Estimated by a model fitted to DFT

- monoclinic HfO2, vacancy on the Hf site beside substitutional P on the O sublattice: ML-predicted HSE06 (remark: shallow levels aren't counted) +5/+3 thermodynamic level (from VBM) 1.25 eV
- SiC in F-43m, 0 state of Sn atom at an interstitial site, 3C: estimated HSE06 migration barrier 2.15 eV